Neural-network predictions for possibly hypothetical materials (not first-principles results).

With ML-r2SCAN, we obtain for orthorhombic scandium platinum boride ScPt3B4 [Cmcm, No. 63] a predicted band gap of 0.0 eV.

With ML-r2SCAN, we obtain for NaYW2O8 [I-4] an electron effective mass of 2.5 m_e.

With ML-r2SCAN+rVV10 with HSE06 band edges, we obtain for monolayer phosphorene on Rh(110) (remark: this method failed a lab check) a Schottky barrier to the conduction band of 0.6 eV.

With ML-HSE06, we obtain for monoclinic lithium yttrium iodide LiYI4 [C2/c, No. 15] a predicted band gap of 3.7 eV.

Calculations on the junction between GaSb and AlSb0.375P0.625, coherently strained to (110)-oriented GaSb with ML-HSE06 + SOC (remark: this method failed a lab check) yield a CBM of AlP0.625Sb0.375 relative to GaSb of -0.3 eV.

With an ML model of a dielectric-dependent hybrid + SOC, we obtain for the junction between KTaO3 and Y0.5La0.5ScO3, coherently strained to (001)-oriented GdScO3 (remark: this method failed a lab check) a CBM of La0.5Y0.5ScO3 relative to KTaO3 of 2.7 eV.

Calculations on P vacancy in MgP2 [P43212] with ML-r2SCAN with HSE06 band edges (remark: further charges may be stable) yield an acceptor level (0/1-) above E_v of 1.3 eV.

With ML-r2SCAN, we obtain for Y2ScZn2Si3Ni3 [Cmmm] a free-carrier plasma frequency of 4.0 eV.